Machine-learning estimates for real and hypothetical materials:

ML-r2SCAN predicts that GaPd₇ in No. 225 has a bulk modulus of 181 GPa. ML-r2SCAN gives the (131) facet of Al₆AsTe₅ in No. 12 a work function of 4.16 eV. ML-r²SCAN+rVV10 with HSE06 band edges predicts that BaNb₂O₆(011) (P2₁/c) with a ZnGa₂O₄(100) (Fd3̄m) overlayer, lattice match 2 has a valence offset (film less substrate) of -0.87 eV. ML-r²SCAN+rVV10 with HSE06 band edges gives Ag(111) in contact with SiO₂(110) (rutile structure) an electron barrier of 2.97 eV. ML-r2SCAN gives BaKMnO₆Ru in No. 216 a formation energy of -1.96 eV per atom. ML-r²SCAN+rVV10 predicts that B₂O₃–HfO₂ glass (46 mol% B₂O₃, 54 mol% HfO₂) (remark: a learned potential made the glass) has a density of 5.13 g/cm³. ML-r²SCAN+rVV10 with HSE06 band edges gives monolayer WSSe (Se side down) contacted by Os(0001) (remark: this method failed a lab check) an electron barrier of 0.96 eV. ML-r²SCAN+rVV10 predicts that the (101) facet of CoPo₂ in No. 12 has a work function of 4.55 eV. an ML model of the study of adsorption in HSE06 (starting from r²SCAN's structures) predicts that the (101) facet of Fe₅Ga₂Ge in No. 139 has an adsorption energy of NH3 by HSE06 of -0.88 eV. ML-HSE06 predicts that SiO₂–Y₂O₃–La₂O₃ glass (80.2 mol% SiO₂, 10.8 mol% Y₂O₃, 9 mol% La₂O₃) (remark: a learned potential made the glass) has an estimated gap with tail states of 5.84 eV. ML-r2SCAN predicts that the (013) facet of S₃SnSr in No. 62 has an ionization potential of 5.80 eV. ML-r2SCAN gives AuSn/Si(110) an interface energy of 0.70 J/m².